Predictions of a model fitted to DFT for known or invented materials (not first-principles results):

crystal & space group & system & theory & remark & result \\
\hline
amorphous Si$_{0.5}$Al$_{0.37}$La$_{0.13}$O$_{0.949}$N$_{0.534}$ & - & - & ML-r²SCAN & a learned potential made the glass & energy of formation per atom -2.39 eV per atom \\
cubic ScTa$_{3}$C$_{4}$ & Pm$\bar{3}$m, cubic & (211) surface & ML-RPBE & - & E$_{ads}$(H) from RPBE -0.55 eV \\
YAu/H-terminated diamond(001) interface & - & - & ML-r²SCAN with HSE06 band edges & this method failed a lab check & n-type Schottky barrier height 3.79 eV \\
tetragonal CuAu$_{4}$Mg$_{5}$ & P4/mmm, tetragonal & - & ML-r²SCAN & - & estimated bandgap 0.00 eV \\
orthorhombic Yb$_{3}$Sc$_{2}$Se$_{11}$ & Cmcm, orthorhombic & (010) surface & ML-r²SCAN+D4 & - & workfunction 5.72 eV \\
tetragonal Zn$_{2}$GeSiP$_{4}$ & I$\bar{4}$, tetragonal & paired Si-on-Ge and Ge-on-Si antisites, charge: 0 & ML-r²SCAN & - & energy required to interchange two atoms on nearby lattice sites 0.04 eV \\
cubic CaZn$_{3}$ & Pm$\bar{3}$m, cubic & (211) surface & ML-r²SCAN & - & workfunction 3.11 eV \\
monoclinic NaAu$_{4}$Ga$_{2}$ & P2$_{1}$/c, monoclinic & - & ML-r²SCAN & - & bulk modulus 83 GPa \\
monoclinic Pb$_{4}$Mn$_{3}$V(PO$_{4}$)$_{4}$ & Pm, monoclinic & - & ML-r²SCAN+U & - & m$_{h}$* 12.5 m_0 \\
orthorhombic Sc$_{3}$Ru & Cmcm, orthorhombic & (311) surface & ML-PBEsol & - & workfunction 3.33 eV \\
CoPdAu3 & Cm & (20-1) surface & ML-r²SCAN & - & surface formation energy 1.16 J/m² \\
orthorhombic Li$_{2}$NiBa(PO$_{4}$)$_{2}$ & Pmc2$_{1}$, orthorhombic & - & ML-r²SCAN+U & without LO-TO splitting & highest phonon wavenumber at q = 0 (without LO–TO splitting) 1145 cm⁻¹ \\
Bi3PbS6 & C2 & - & ML-r²SCAN+rVV10 & - & modulus of rigidity 15.8 GPa \\
scheelite-type sodium rhenate(VII) & - & - & ML-HSE06 & - & high-frequency relative permittivity 2.90 \\
orthorhombic calcium magnesium silicide & Pnma, orthorhombic & P$_{\mathrm{Si}}$ & ML-HSE06 & further charges may be stable & (+/0) thermodynamic transition level above the valence band edge 0.28 eV \\
AlAs(110)/SrN$_{2}$O$_{6}$(110) heterostructure & - & - & ML-r²SCAN+rVV10 with HSE06 band edges & - & valence band offset E$_{v}$(AlAs) − E$_{v}$(SrN$_{2}$O$_{6}$) 4.55 eV \\
trigonal Pd$_{3}$Sb$_{2}$S$_{8}$ & P$\bar{3}$m1, trigonal & - & ML-r²SCAN+rVV10 & - & m$_{h}$* 1.74 m_0 \\
orthorhombic LiBaLaTe$_{3}$ & Cmcm, orthorhombic & (100) surface & ML-r²SCAN+rVV10 & - & surface formation energy 0.59 J/m² \\
trigonal SrBPoO$_{6}$ & P$\bar{3}$1c, trigonal & - & ML-r²SCAN & - & plasma energy 0.90 eV \\
amorphous 77.4SiO$_{2}$-19Ta$_{2}$O$_{5}$-3.6TiO$_{2}$ (mol%) & - & - & an ML model of a learned potential & - & mass density ρ$_{m}$ 3.74 g/cm3 \\
rhombohedral bismuth trisulfide & R$\bar{3}$m, rhombohedral & - & ML-r²SCAN and r²SCAN+rVV10 & - & high-frequency relative permittivity 11.9 \\
orthorhombic ZrTa$_{3}$C$_{4}$ & Cmmm, orthorhombic & (010) surface & ML-r²SCAN & - & surface formation energy 1.70 J/m² \\
TiN(001) deposited on B-type pentoxide-structured Nb$_{2}$O$_{5}$(110) & - & - & ML-r²SCAN+rVV10 with HSE06 band edges & - & n-type Schottky barrier height 0.55 eV \\
tetragonal Ca$_{6}$Ti$_{12}$Ga$_{3}$Ge$_{5}$ & I$\bar{4}$m2, tetragonal & (001) surface & ML-r²SCAN & - & surface formation energy 0.51 J/m² \\
IrSn/c-BN(001) interface & - & - & ML-r²SCAN & - & interface energy per unit area 4.63 J/m² \\
monoclinic AlInSb$_{2}$S$_{3}$ & C2/c, monoclinic & - & ML-r²SCAN+rVV10 & - & bulk modulus 28.1 GPa \\
monoclinic AlTeI & P2$_{1}$/c, monoclinic & - & ML-r²SCAN+rVV10 & - & CBM effective mass 0.81 m_0 \\
NbN(100)/monolayer MoSe$_{2}$ & - & - & ML-r²SCAN+rVV10 with HSE06 band edges & this method failed a lab check & n-type Schottky barrier height 0.33 eV \\
monoclinic SrSn$_{3}$S$_{4}$ & Pm, monoclinic & - & ML-r²SCAN and r²SCAN+rVV10 & - & high-frequency relative permittivity 11.0 \\
WIr$_{3}$/β-Ga$_{2}$O$_{3}$(001) interface & - & - & ML-r²SCAN & - & interface energy per unit area 2.64 J/m² \\
InP(110)/Pb$_{3}$O$_{4}$(100) heterostructure & - & - & ML-r²SCAN+rVV10 with HSE06 band edges & - & valence band offset E$_{v}$(InP) − E$_{v}$(Pb$_{3}$O$_{4}$) 0.70 eV \\
tetragonal BaMgAsF & P4/nmm, tetragonal & absolute temperature 300 K & ML-r²SCAN & - & isotopically pure lattice thermal conductivity 5.3 W m⁻¹ K⁻¹ \\